{"compound": "Y2Ta4GaGeN11", "space_group": "Cmc21", "method": "ML-DFT (r2SCAN)", "highest LO phonon frequency at Γ [cm-1]": 892}
{"compound": "Cu1 O2 Sr1", "space_group": "Pnma", "system": "copper self-interstitial, optimal growth conditions for forming the defect", "method": "ML-r2SCAN with HSE06 band edges", "remark": "further charges may be stable", "defect formation energy at the valence band maximum (q = 0) [eV]": 2.96}